# Approximate values from a learned model for real and hypothetical materials

Calculations on a (20$\bar{1}$)-oriented surface of LaSb$_{3}$Te$_{6}$ (P2$_{1}$/m, monoclinic) (from the bulk band edges) with ML-r2SCAN+rVV10 yield an ionization energy of 4.9 eV. With ML-HSE06 hybrid DFT, we obtain for a (101)-oriented surface of IrBa$_{2}$O$_{4}$ (Pnma, orthorhombic) (from the bulk band edges) an ionization energy of 4.2 eV. Calculations on the (113) surface of CuBSe2 (P-4m2) (from the bulk band edges) with ML-r2SCAN meta-GGA yield an ionization energy of 4.8 eV. With ML-HSE06 hybrid DFT, we obtain for a (110)-oriented surface of Zn$_{32}$O$_{16}$TeS$_{15}$ (I$\bar{4}$, tetragonal) (from the bulk band edges) an ionization energy of 6.6 eV. With ML-r2SCAN meta-GGA, we obtain for a (111)-oriented surface of strontium copper tungstate (P$\bar{1}$, triclinic) (from the bulk band edges) an ionization energy of 5.6 eV. Calculations on a (010)-oriented surface of SrAs$_{2}$O$_{6}$ (C2/c, monoclinic) (from the bulk band edges) with ML-r2SCAN meta-GGA yield an ionization energy of 8.5 eV. Calculations on a (11$\bar{1}$)-oriented surface of Hg$_{5}$KF$_{11}$ (C2/m, monoclinic) (from the bulk band edges) with ML-HSE06 hybrid DFT yield an ionization energy of 8.5 eV. Calculations on a (10$\bar{1}$)-oriented surface of SrAl$_{2}$P$_{4}$O$_{14}$ (P$\bar{1}$, triclinic) (from the bulk band edges) with ML-r2SCAN meta-GGA yield an ionization energy of 8.0 eV. With ML-r2SCAN meta-GGA, we obtain for a (001)-oriented surface of La$_{2}$Sr$_{2}$BaO$_{6}$ (C2/m, monoclinic) (from the bulk band edges) an ionization energy of 3.1 eV. With ML-HSE06 hybrid DFT, we obtain for the (01-15) surface of K8Rb3Sb3Cl28 (R3) (from the bulk band edges) an ionization energy of 7.5 eV. With ML-HSE06 hybrid DFT, we obtain for a (130)-oriented surface of AlBiBa$_{2}$O$_{5}$ (Cmc2$_{1}$, orthorhombic) (from the bulk band edges) an ionization energy of 4.7 eV. With ML-r2SCAN+rVV10, we obtain for a (110)-oriented surface of ReBe$_{3}$Te$_{4}$ (P$\bar{4}$3m, cubic) (from the bulk band edges) an ionization energy of 4.8 eV. With ML-HSE06 hybrid DFT, we obtain for a (010)-oriented surface of CoK$_{2}$Br$_{2}$F$_{2}$ (C2/m, monoclinic) (from the bulk band edges) an ionization energy of 6.2 eV. With ML-HSE06 hybrid DFT, we obtain for the (110) surface of C8H6ClNO3 (P43) (from the bulk band edges) an ionization energy of 6.6 eV. With ML-r2SCAN+rVV10, we obtain for a (20$\bar{1}$)-oriented surface of SnNiY$_{2}$Se$_{6}$ (C2/m, monoclinic) (from the bulk band edges) an ionization energy of 5.8 eV. Calculations on the (100) surface of KTh2(PO4)3 (P213) (from the bulk band edges) with ML-HSE06 hybrid DFT yield an ionization energy of 8.4 eV. With ML-r2SCAN+U, we obtain for the (110) surface of TiVO4 (I41md) (from the bulk band edges) an ionization energy of 6.5 eV. Calculations on the (011) surface of BaSrTa2O7 (Immm) (from the bulk band edges) with ML-HSE06 hybrid DFT yield an ionization energy of 7.0 eV. With ML-HSE06 hybrid DFT, we obtain for the (11-20) surface of Y3GaO6 (R-3) (from the bulk band edges) an ionization energy of 5.8 eV. With ML-r2SCAN meta-GGA, we obtain for the (10-10) surface of La3BeCrS7 (P63) (from the bulk band edges) an ionization energy of 4.3 eV. Calculations on a (010)-oriented surface of Zn$_{3}$Be$_{3}$Mg$_{2}$Se$_{8}$ (Pmm2, orthorhombic) (from the bulk band edges) with ML-HSE06 hybrid DFT yield an ionization energy of 6.3 eV. Calculations on a (110)-oriented surface of Ruddlesden–Popper Mn$_{2}$Ca$_{3}$O$_{7}$ (Cmc2$_{1}$, orthorhombic) (from the bulk band edges) with ML-r2SCAN meta-GGA yield an ionization energy of 6.1 eV. With ML-HSE06 hybrid DFT, we obtain for a (10$\bar{4}$)-oriented surface of BiVO$_{8}$C$_{2}$ (P2$_{1}$/c, monoclinic) (from the bulk band edges) an ionization energy of 8.6 eV. With ML-r2SCAN meta-GGA, we obtain for a (0001)-oriented surface of SnK$_{2}$S$_{6}$O$_{21}$ (P$\bar{3}$, trigonal) (from the bulk band edges) an ionization energy of 7.6 eV.